# Neural-network predictions for known or invented materials (not simulated directly)

1. Fe₄LaCaSi₄ in P4/mmm: ML-r2SCAN cohesive energy including spin-orbit coupling 4.7 eV atom⁻¹
2. CaIrO4 in P21/c: ML-r2SCAN cohesive energy including spin-orbit coupling 5.0 eV atom⁻¹
3. BiAu₂P₂ in C2/m: ML-r2SCAN cohesive energy including spin-orbit coupling 3.2 eV atom⁻¹
4. MnMo₃Ta₄ in P4/mmm: ML-r2SCAN cohesive energy including spin-orbit coupling 6.4 eV atom⁻¹